{"formula": "FeMnO3", "sg": "P1", "xc": "ML-r2SCAN+U and HSE06", "static k value": 17.1}
{"formula": "triclinic Li₄Sc₆SiPb₃O₁₆", "sg": "P1, No. 1", "xc": "ML-r2SCAN", "static k value": 26.2}
{"formula": "triclinic RbYNb₄P₂S₂₀", "sg": "P1, No. 1", "xc": "ML-HSEsol", "static k value": 7.9}
{"formula": "Sr9Ni7O21", "sg": "R-3c", "xc": "ML-r2SCAN+U and HSE06", "static k value": 15.0}
{"formula": "tetragonal Nd₂ZrMoO₆", "sg": "I4/mmm, No. 139", "xc": "ML-r2SCAN+U and HSE06", "static k value": 29.1}
{"formula": "hexagonal Sr₂GeO₃(CN₂)", "sg": "P6̄2m, No. 189", "xc": "ML-PBE0", "static k value": 9.5}
{"formula": "hexagonal Ca₆Cr₈CuO₂₂", "sg": "P6₁, No. 169", "xc": "ML-r2SCAN+U and HSE06", "static k value": 15.7}
{"formula": "CoAl4O7", "sg": "Cmcm", "xc": "ML-r2SCAN+U and HSE06", "static k value": 6.51}
{"formula": "rhombohedral Li₈TiO₆", "sg": "R3̄, No. 148", "xc": "ML-HSE06", "static k value": 15.2}
{"formula": "monoclinic Ra₄Ba₂Sn₅TiO₁₈", "sg": "C2/m, No. 12", "xc": "ML-r2SCAN", "static k value": 27.6}
{"formula": "rhombohedral BaCu₂(AsO₄)₂", "sg": "R3̄, No. 148", "xc": "ML-r2SCAN+U, with HSE06's ε∞", "static k value": 10.6}
{"formula": "monoclinic AgAlTeSe", "sg": "Cc, No. 9", "xc": "ML-r2SCAN and r2SCAN+rVV10", "static k value": 9.0}
{"formula": "monoclinic LiGaGe₂Se₆", "sg": "Cc, No. 9", "xc": "ML-HSEsol", "static k value": 8.6}
{"formula": "BaPb2Ti2O7", "sg": "Imm2", "xc": "ML-r2SCAN", "static k value": 51.3}
{"formula": "MgSc2Se4", "sg": "Imma", "xc": "ML-HSEsol", "static k value": 16.0}
{"formula": "Cs2Ta3In2SnCl15", "sg": "P1", "xc": "ML-r2SCAN and r2SCAN+rVV10", "static k value": 11.5}
{"formula": "monoclinic K₆Sr₄ClF₁₃", "sg": "P2₁, No. 4", "xc": "ML-r2SCAN", "static k value": 7.1}
{"formula": "Sr2YIn3O8", "sg": "P4/mmm", "xc": "ML-r2SCAN", "static k value": 17.6}
{"formula": "trigonal RaMnIrO₆", "sg": "P312, No. 149", "xc": "ML-r2SCAN+U and HSE06", "static k value": 14.9}
{"formula": "orthorhombic CaSe₂O₅", "sg": "Pbcn, No. 60", "xc": "ML-r2SCAN and HSE06", "static k value": 7.6}
{"formula": "triclinic InGeVF₆", "sg": "P1, No. 1", "xc": "ML-r2SCAN+U+rVV10 and HSE06", "static k value": 14.8}
{"formula": "monoclinic HfGe₂O₆", "sg": "C2/c, No. 15", "xc": "ML-r2SCAN and HSE06", "static k value": 8.8}
{"formula": "NaGe2N3", "sg": "Cmc21", "xc": "ML-r2SCAN", "static k value": 9.2}
{"formula": "monoclinic AgAuI₂", "sg": "C2/c, No. 15", "xc": "ML-HSEsol", "static k value": 7.4}
{"formula": "cubic Ag₂NiPu₃O₈", "sg": "P4₃32, No. 212", "xc": "ML-r2SCAN+U and HSE06", "static k value": 14.8}
{"formula": "tetragonal LiTiNbO₅", "sg": "I4/m, No. 87", "xc": "ML-r2SCAN", "static k value": 30.8}
{"formula": "rhombohedral HoInO₃", "sg": "R3̄, No. 148", "xc": "ML-r2SCAN and HSE06", "static k value": 13.2}
{"formula": "hexagonal YThPa₂AlO₁₀", "sg": "P6₃/mmc, No. 194", "xc": "ML-r2SCAN", "static k value": 24.5}
{"formula": "MgV2O6", "sg": "C2/m", "xc": "ML-r2SCANh", "static k value": 13.1}
{"formula": "tetragonal CaCo₃(P₂O₇)₂", "sg": "I4̄m2, No. 119", "xc": "ML-r2SCAN+U and HSE06", "static k value": 8.4}
{"formula": "triclinic CsS₃Br₂", "sg": "P1̄, No. 2", "xc": "ML-r2SCAN and r2SCAN+rVV10", "static k value": 6.7}
{"formula": "tetragonal KTcO₄", "sg": "I4₁/a, No. 88", "xc": "ML-r2SCAN", "static k value": 5.47}